Surrogate-model predictions

At the ML-DFT-HSE06 level, a nearest-neighbor Cl$_{O}$–P$_{Ti}$ pair in rutile (TiO$_{2}$) (remark: shallow levels aren't counted) shows a (2+/4+) charge transition level above the VBM of 0.44 eV. According to estimated DFT-HSE06, a nearest-neighbor Si$_{Ga}$–Fe$_{i}$ pair in α-GaN (remark: shallow levels aren't counted) has a (2+/3+) charge transition level above the VBM of 0.35 eV. According to surrogate DFT-HSE06, a nearest-neighbor Na$_{Hf}$–H$_{i}$ pair in HfO$_{2}$ [No. 29] (remark: shallow levels aren't counted) has a (0/+) charge transition level above the VBM of 0.77 eV. At the surrogate DFT-HSE06 level, a nearest-neighbor Be$_{Zr}$–Se$_{O}$ pair in monoclinic ZrO$_{2}$ (remark: shallow levels aren't counted) shows a (2-/0) charge transition level above the VBM of 2.43 eV. According to ML-estimated DFT-HSE06, Mo on In's site next to interstitial Li in bixbyite In2O3 [Ia-3] (remark: shallow levels aren't counted) has a (3+/4+) charge transition level above the VBM of 1.29 eV. At the ML-estimated DFT-HSE06 level, a nearest-neighbor Al$_{Si}$–In$_{Si}$ pair in sinoite (Si$_{2}$N$_{2}$O) (remark: shallow levels aren't counted) shows a (2-/-) charge transition level above the VBM of 2.01 eV. According to ML-DFT-HSE06, a nearest-neighbor Y$_{Mg}$–C$_{i}$ pair in periclase (MgO) (remark: shallow levels aren't counted) has a (2+/3+) charge transition level above the VBM of 1.85 eV. At the estimated DFT-HSE06 level, a nearest-neighbor As$_{C}$–Cr$_{C}$ pair in cubic diamond (C) (remark: shallow levels aren't counted) shows a (2+/3+) charge transition level above the VBM of 0.01 eV. At the ML-predicted DFT-HSE06 level, a nearest-neighbor F$_{O}$–Te$_{O}$ pair in bixbyite Y$_{2}$O$_{3}$ (remark: shallow levels aren't counted) shows a (3+/5+) charge transition level above the VBM of 0.43 eV. At the ML-DFT-HSE06 level, C on S's site next to interstitial Li in 2H-MoS2 [P63/mmc] (remark: shallow levels aren't counted) shows a (0/+) charge transition level above the VBM of 0.17 eV. At the ML-predicted DFT-HSE06 level, a nearest-neighbor Al$_{W}$–B$_{W}$ pair in 2H-WSe$_{2}$ (remark: shallow levels aren't counted) shows a (2-/-) charge transition level above the VBM of 0.62 eV. At the ML-DFT-HSE06 level, a nearest-neighbor Mn$_{In}$–v$_{O}$ pair in InGaZnO$_{4}$ [No. 10] (ordered alloy phase) (remark: shallow levels aren't counted) shows a (2+/3+) charge transition level above the VBM of 0.2 eV. At the ML-predicted DFT-HSE06 level, a nearest-neighbor Ge$_{Al}$–I$_{N}$ pair in w-AlN (remark: shallow levels aren't counted) shows a (-/0) charge transition level above the VBM of 4.87 eV. At the ML-DFT-HSE06 level, a nearest-neighbor In$_{C}$–Sc$_{C}$ pair in 4H-SiC [No. 186] (remark: shallow levels aren't counted) shows a (2-/-) charge transition level above the VBM of 2.47 eV. At the ML-estimated DFT-HSE06 level, Ag on Ga's site next to Al on Ga's site in zinc-blende GaAs [F-43m] (remark: shallow levels aren't counted) shows a (2-/-) charge transition level above the VBM of 0.58 eV. According to ML-DFT-HSE06, a nearest-neighbor v$_{Sb}$–F$_{i}$ pair in zincblende GaSb (remark: shallow levels aren't counted) has a (2-/0) charge transition level above the VBM of 0.67 eV. According to ML-estimated DFT-HSE06, a nearest-neighbor Sn$_{Ge}$–v$_{Si}$ pair in zincblende Si$_{0.5}$Ge$_{0.5}$ [No. 216] (ordered alloy phase) (remark: shallow levels aren't counted) has a (0/+) charge transition level above the VBM of 0.07 eV. At the ML-estimated DFT-HSE06 level, a C dopant on an O site adjacent to interstitial vanadium in monoclinic Ga$_{2}$O$_{3}$ (remark: shallow levels aren't counted) shows a (3+/5+) charge transition level above the VBM of 1.52 eV. According to ML-estimated DFT-HSE06, Be on B's site next to Zn on B's site in h-BN [P63/mmc] (remark: shallow levels aren't counted) has a (0/+) charge transition level above the VBM of 0.21 eV. According to ML-DFT-HSE06, a nearest-neighbor Ge$_{Hf}$–Na$_{Si}$ pair in zircon-type HfSiO$_{4}$ (remark: shallow levels aren't counted) has a (+/2+) charge transition level above the VBM of 0.39 eV. According to ML-DFT-HSE06, a nearest-neighbor K$_{Zr}$–O$_{i}$ pair in ordered Hf$_{0.5}$Zr$_{0.5}$O$_{2}$ [No. 7] (ordered alloy phase) (remark: shallow levels aren't counted) has a (3-/-) charge transition level above the VBM of 2 eV. According to ML-predicted DFT-HSE06, a nearest-neighbor Be$_{Zr}$–O$_{Si}$ pair in zircon-type ZrSiO$_{4}$ (remark: shallow levels aren't counted) has a (5-/4-) charge transition level above the VBM of 6.35 eV.